formula & symmetry & theory & μ_0M_s [T] \\
\hline
At$_2$BrOV & C2/m & ML-r²SCAN+rVV10 & 0.024 \\
IrNi$_9$Sc$_2$ & P4/mmm & ML-r2SCAN meta-GGA & 0.348 \\